Values estimated by a neural network for materials that may not exist.

cubic HfMg6O8 [No. 225], Mg–Hf antisite pair, charge: 0 by ML-DFT-r2SCAN -> total energy change on exchanging the positions of two nearby atoms 0.9 eV
cubic F6SnZr [No. 225] by ML-DFT-HSE06 -> clamped-ion dielectric permittivity ε(∞) 2.2
trigonal sodium hexafluoroplumbate [No. 150] by ML-DFT-r2SCAN -> hole effective mass m_p* 26 m_e
Ag(111)/SiO2(100) (rutile structure) by ML-r2SCAN+rVV10 (remark: this method failed a lab check) -> ideal work of separation 0.4 J/m²
Zr2Ta2O9–GaN interface by ML-r2SCAN with hybrid band edges (remark: a learned potential made the glass; this method failed a lab check) -> conduction band offset E_c(Zr2Ta2O9) − E_c(GaN) 1.3 eV
monoclinic CoSi2Y(20-1) surface [No. 11] by ML-DFT-r2SCAN -> work function Φ 3.8 eV
rhombohedral CoMnO6Rh2 [No. 148] by ML-r2SCAN+U -> G 82 GPa
NaI(100)/cubic ZnS(110) by ML-r2SCAN+rVV10 (remark: this method failed a lab check) -> ideal work of separation 0.2 J/m²
MgTe2(110) on a CaZn2As2(10-11) substrate by ML-r2SCAN+rVV10 with HSE06 band edges -> valence band offset E_v(MgTe2) − E_v(CaZn2As2) -1.0 eV
orthorhombic Ga8Ir7Nb14ScTa2 [No. 46] by ML-DFT-r2SCAN -> plasma energy ħω_p 2.4 eV
orthorhombic AlCo4Ni5 [No. 65] by ML-DFT-r2SCAN -> E_f -0.1 eV per atom
amorphous HfO2–ZrO2–P2O5 (46.2 mol% HfO2, 44 mol% ZrO2, 9.9 mol% P2O5) by ML-r2SCAN+rVV10 (remark: a learned potential made the glass) -> material density 6.4 g/cc
monolayer PtS2 on CoSi2(110) by ML-r2SCAN+rVV10 -> unrelaxed W_sep 1.1 J/m²
tetragonal C2CsKPd [No. 92] by ML-DFT-r2SCAN -> predicted band gap 1.9 eV
rhombohedral Fe2Ge7O40RhScTc7TiZn11 [No. 160] by ML-r2SCAN+U -> E_f -1.8 eV per atom
tetragonal magnesium orthotitanate [No. 122] by ML-r2SCAN, quasi-harmonic to first order -> mean linear thermal expansion coefficient at room temperature from r2SCAN 2 ×10⁻⁶ K⁻¹
monoclinic FeI4K2 [No. 4] by ML-r2SCAN+U+rVV10 and HSE06 -> ε_s 6.1
Hf3MnCo5Ge8 [P4/mmm] by ML-DFT-r2SCAN -> ρ(300 K) 58 μΩ·cm
Nb2O5(100)/Ti3Se4(10-10) by ML-r2SCAN+rVV10 (remark: this method failed a lab check) -> ideal work of separation 1.7 J/m²
tetragonal Ca5PdZn4(110) surface [No. 123] by ML-DFT-r2SCAN -> work function Φ 3.0 eV
hexagonal Fe4O7Sr(11-20) surface [No. 176], from the bulk band edges by ML-r2SCAN+U -> ionization energy 6.0 eV
W24N47H [P-31m], (10-11) surface by ML-DFT-r2SCAN -> ionization energy 5.5 eV
junction between NaTaO3 and Ba0.5Sr0.5TiO3 grown on SrZrO3(001) by an ML model of a dielectric-dependent hybrid + spin-orbit coupling (remark: this method failed a lab check) -> conduction band offset E_c(Ba0.5Sr0.5TiO3) − E_c(NaTaO3) -0.4 eV
ZrGe2(001)/LaMg(110) by ML-r2SCAN+rVV10 (remark: this method failed a lab check) -> ideal work of separation 2.2 J/m²